Estimates, from a fitted model

For each compound: ML-estimated elastic stiffness constant C44 [gigapascals]; ML-estimated coefficient of linear thermal expansion [ppm/K]; ML-estimated highest phonon frequency [cm⁻¹]
S2O: 4.45 27 864
bismuth monoxide: 18.9 17 391
FeNiAg: 66 15 254
GdNiO4: 66 9 715
Nb0.55Mo0.45: 54 6.6 263
Cd2Si: 33.2 16 208
Mo3Sb4.37Te2.63: 70 11 274
LiTl3Cl4: 6.1 34 184
TiVMo: 51 8.0 314
N0.96Ga0.04: 1.74 29 2546
TiGa12: 33.4 20 244
EuTi0.89Nb0.11O3: 104 9 633
F2: 1.66 44 1108
Ag3SbSe3: 9.2 17 216
AsTiV: 86 11 336
CdB2I6Cl2: 4.79 27 753